ML-r2SCAN+rVV10 predicts that the Mo5Ge3(110)/Ba2PCl(10-14) interface (remark: this method failed a lab check) has a work of separation W_sep of 1.43 J/m².